Estimated by a model fitted to DFT

polar orthorhombic HfO2, substitutional Ti on the Hf sublattice paired with a Ni_i interstitial; estimated HSE06 (remark: shallow levels aren't counted); -1/-2 level, VBM-referenced: 5.07 eV